Properties predicted by machine learning for real and hypothetical materials (not first-principles results)

We ran ML-HSE on CuSe6F2 in P-1, #2 and found that its electronic permittivity is 6.1. We ran ML-r2SCAN+U and HSE06 on NiMn2(PO4)3 in C2, #5 and found that its electronic permittivity is 3.8. When Sr2CdUO6 in P21/c, #14 is calculated with ML-r²SCAN, the electronic permittivity is 4.2. When MgZnS2 in P3m1 is calculated with ML-r²SCAN, the electronic permittivity is 4.6. When GeBrF in Pna21 is calculated with ML-r²SCAN, the electronic permittivity by r2SCAN is 3.7. We ran ML-HSE on Sr6Te3O2S in C2/m, #12 and found that its electronic permittivity is 4.8. When Sc2CCl2 in P-3m1 is calculated with ML-HSE, the electronic permittivity is 6.3. When KY2AgTe4 in Cmcm, #63 is calculated with ML-HSE, the electronic permittivity is 7.2. We ran ML-HSE on K3Hg3C2F15 in P-4m2, #115 and found that its electronic permittivity is 2.2. We ran ML-r²SCAN on Ca2TaN3 in P4/ncc, #130 and found that its electronic permittivity by r2SCAN is 5.4. When Mg4Hg8Te3Se9 in Imm2, #44 is calculated with ML-r²SCAN, the electronic permittivity by r2SCAN is 9. When Sr2ScO3Cl in P4/nmm, #129 is calculated with ML-HSE, the electronic permittivity is 3.4. When BaZnSe2 in Cmcm, #63 is calculated with ML-r²SCAN, the electronic permittivity is 5.9. When KAgBeF4 in I-4, #82 is calculated with ML-r²SCAN, the electronic permittivity is 2.2. When Li2B3ON3 in C2/m, #12 is calculated with ML-HSE06, on the structure from r2SCAN, the electronic permittivity in HSE06 is 3.3. We ran ML-HSE on ErI3 in C2/m, #12 and found that its electronic permittivity is 4.0.